Calculated results with some random noise added

formula; case; method; location of ε(-1/-2) above the valence band edge [eV]
monoclinic HfO2; C on the O site next to Sr substituting for Hf; approximate HSE06; 3.84